Predictions of a model fitted to DFT for materials that may not exist

We ran ML-DD-RSH-CAM with spin-orbit coupling on Mg14ZnGe18N34 (Cc) and found that its estimated band gap is 4.24 eV.

When nickel selenite (NiSeO$_3$) (Pnma, No. 62) is calculated with ML-GW (G₀W₀@r2SCAN), the estimated band gap is 4.25 eV.

When As$_4$InO$_2$Sc (P-4b2, No. 117) is calculated with ML-HSE06, the estimated band gap is 0.52 eV.

When Br$_6$K$_2$LiSc (P2$_1$/c, No. 14) is calculated with ML-HSE06, the estimated band gap is 4.60 eV.

When BaMgS2 (I-42d) is calculated with ML-HSE06, the estimated band gap is 3.56 eV.

We ran ML-HSEsol on Rb3GeH3S2 (I4cm) and found that its estimated band gap is 4.05 eV.

When SiSnSbAsF14 (P2_1, no. 4) is calculated with ML-HSE06, the estimated band gap is 5.74 eV.

We ran ML-HSE06 on Rb5O2F (Cmcm) and found that its estimated band gap is 1.86 eV.

We ran ML-HSE06 on PdGeTe (Pca21) and found that its estimated band gap is 0.00 eV.

When IrNb$_2$S$_6$ (C2/m, No. 12) is calculated with ML-HSE06, the estimated band gap is 0.00 eV.

We ran an ML model of an optimally tuned hybrid with spin-orbit coupling on Al$_4$Ga$_2$O$_9$ (P-3c1, No. 165) and found that its estimated band gap is 8.05 eV.

We ran ML-HSE06 on ordered Zn$_2$InSe$_{2.25}$S$_{0.75}$ (P4/nmm, No. 129) and found that its estimated band gap is 0.31 eV.